A fitted model's guesses for known or invented materials (not first-principles results).

According to ML-r2SCAN+rVV10, ScPt (110) deposited on Cu2CdGeTe4 (001) has an interfacial dipole of -0.87 eV.